Rough figures, taken from calculations and perturbed at random

When Ti on Hf's site next to Y on Hf's site in HfO2 (space group Pca21) is calculated with approximate HSE06, the (-1/0) charge transition level above the VBM is 0.9 eV.